Task: estimate the ML-HSE06 hybrid DFT result for vanadium on the titanium site in titanium dioxide (TiO<sub>2</sub>) in No. 61 (remark: further charges may be stable).
Answer: (+1/0) defect level above the top of the valence band 2.0 eV

Task: estimate the ML-r2SCAN meta-GGA result for Ti5Si3O in P63/mcm.
Answer: incompressibility 172 GPa

Task: estimate the ML-GGA-PBEsol result for Yb<sub>3</sub>V<sub>2</sub>CrH<sub>6</sub>I<sub>6</sub> in No. 187.
Answer: E<sub>form</sub> -0.6 eV per atom

Task: estimate the ML model of a dielectric-dependent hybrid + spin-orbit coupling result for β-Al0.75In0.25GaO3/β-AlGaO3 on β-Al1.5In0.5O3(010) (remark: this method failed a lab check).
Answer: E<sub>c</sub>(second layer) - E<sub>c</sub>(first layer) 0.6 eV

Task: estimate the ML-r²SCAN+rVV10 with HSE06 band edges result for Ga on O's site in ZnTiTeO6 in P21212 (in the growth that favours it most) (remark: further charges may be stable).
Answer: midgap formation energy 3.0 eV

Task: estimate the ML-HSE06 + spin-orbit coupling result for Zn0.5Cd0.5Se0.5Te0.5/In0.5Ga0.5As0.4375Sb0.5625 on GaSb(001) (remark: this method failed a lab check).
Answer: E<sub>v</sub>(first layer) - E<sub>v</sub>(second layer) -0.8 eV

Q: What does ML-r²SCAN+rVV10 with HSE06 band edges give for ferroelectric orthorhombic ZrO<sub>2</sub>(110) with a hexagonal Be(10-10) overlayer, fit 2 (remark: this method failed a lab check)?
A: The electron Schottky barrier is 1.2 eV.

Q: What does ML-r²SCAN+U give for ludwigite-type NiCoFeO<sub>2</sub>(BO<sub>3</sub>)?
A: The estimated bandgap energy is 1.6 eV.

Task: estimate the ML model of a dielectric-dependent hybrid + spin-orbit coupling result for the interface of β-Al<sub>0.5</sub>In<sub>0.25</sub>Sc<sub>1.25</sub>O<sub>3</sub> with β-Al<sub>0.75</sub>In<sub>0.5</sub>Ga<sub>0.75</sub>O<sub>3</sub> grown on β-Al<sub>1.25</sub>Ga<sub>0.75</sub>O<sub>3</sub>(001) (remark: this method failed a lab check).
Answer: E<sub>v</sub>(first layer) - E<sub>v</sub>(second layer) -0.1 eV

Q: What does ML-r²SCAN with HSE06's shift give for a-PbO-TiO<sub>2</sub> (molar ratio 58:42) (remark: a learned potential made the glass; this method failed a lab check)?
A: The estimated Tauc optical gap is 3.4 eV.

Q: What does ML-r2SCAN meta-GGA give for YCu<sub>6</sub>Ge<sub>2</sub> in No. 123?
A: The bulk resistivity at room temperature is 11 μΩ cm.

Q: What does ML-r2SCAN meta-GGA give for a (100)-oriented surface of ErWAl in No. 62?
A: The work function Φ is 3.1 eV.